Machine-learning estimates, not calculations

{"formula": "Y2BiO2(001)/LaCuOS(001)", "xc": "ML-r2SCAN+rVV10", "remark": "this method failed a lab check: work of separation", "interface separation energy [J/m2]": 1.98}
{"formula": "Pt3Ge2(100)/ZrMo2O8(20-1)", "xc": "ML-r2SCAN+rVV10", "remark": "this method failed a lab check: work of separation", "interface separation energy [J/m2]": 0.93}
{"formula": "FeB(110)/BeTe(100)", "xc": "ML-r2SCAN+rVV10", "remark": "this method failed a lab check: work of separation", "interface separation energy [J/m2]": 1.38}
{"formula": "Cd(0001) bonded to ZrO2-ended BaZrO3(001)", "xc": "ML-r2SCAN+rVV10", "remark": "this method failed a lab check: a work of adhesion's change between two substrates", "work of interfacial separation per unit area [J/m2]": 0.66}